TiSnO3 [Cmcm], O vacancy, in the growth that favours it most
functional: ML-r²SCAN with HSE06 band edges
remark: further charges may be stable
ΔHf (EF = E_VBM + Eg/2): 1.67 eV

SrTiO(TeO3)2 [P-1, #2]
functional: ML-DD-r²SCANH with spin-orbit coupling
predicted band gap: 4.79 eV

ScPd3(111) grown on Mg3Nb6O11(01-12)
functional: ML-r²SCAN+rVV10
remark: this method failed a lab check
separation work: 2.28 J/m²

PbSnO3/La0.5Y0.5Al0.25Lu0.75O3 on Sr0.5Ca0.5HfO3(001)
functional: an ML model of a dielectric-dependent hybrid+SOC
remark: this method failed a lab check
band offset VBM(first layer) − VBM(second layer): 0.12 eV